interface between Li(110) and Ca-ended CaSnO3(010) / ML-r2SCAN+rVV10 (remark: this method failed a lab check) / work of separation (WoS): 1.14 J/m^2
interface between Al(001) and Al2SiO5(101) / ML-r2SCAN+rVV10 (remark: this method failed a lab check) / work of separation (WoS): 0.73 J/m^2